# Machine-learning estimates for real and hypothetical materials

P63/mmc vanadium aluminum carbide (0001)/Pm-3m YPt3(100) stack, lattice match 2 by ML-r2SCAN+rVV10 (remark: this method failed a lab check) -> interfacial work of separation 5.69 J/m2
Sr2Zn2O2SeS (P3m1), Li on Zn's site by ML-r2SCAN with HSE06 band edges (remark: further charges may be stable) -> transition level ε(0/-) measured from the VBM 0.43 eV
monoclinic K6SnTe4 (P21/c, no. 14) by ML-r2SCAN+rVV10 and HSE06 -> static dielectric constant ε_0 8.0
Ta54In46 amorphous alloy (at.%) by ML-r2SCAN+rVV10 (remark: a learned potential made the glass) -> Young modulus 93 GPa
rhombohedral Ge2TeSe (R3m, no. 160), substitutional Pt impurity at the Ge site by ML-r2SCAN+rVV10 with HSE06 band edges (remark: further charges may be stable) -> transition level ε(0/-) measured from the VBM 0.00 eV
hexagonal La2Au3Pt4(11-20) slab (P-62m, no. 189) by ML-DFT (r2SCAN) -> specific surface energy 1.19 J/m2
film of crystalline Ti3HfN4 on amorphous hafnium oxide, with 2 O/nm² at the interface by ML-DFT (r2SCAN) (remark: a learned potential made the glass) -> unrelaxed W_sep 3.53 J/m2
orthorhombic Ag2SnSeS2 (Imm2, no. 44), substitutional Cl impurity at the S site by ML-r2SCAN+rVV10 with HSE06 band edges (remark: further charges may be stable) -> transition level ε(0/-) measured from the VBM 0.74 eV
film of Pnma calcium titanate (010) on Pmc21 AlGaN2(100) [wurtzite (11-20)] by ML-r2SCAN+rVV10 with HSE06 band edges -> valence-band edge of the film above that of the substrate -1.12 eV
1L bismuth oxyiodide supported on gold(111) by ML-r2SCAN+rVV10 with HSE06 band edges (remark: this method failed a lab check) -> barrier height Φ_Bn -0.23 eV
orthorhombic CoMnH5 (Cmcm, no. 63) by ML-hybrid DFT (HSE06) -> predicted band-gap energy 0.42 eV
orthorhombic Mn5Ta(131) slab (Cmmm, no. 65) by ML-DFT (r2SCAN) -> workfunction 4.52 eV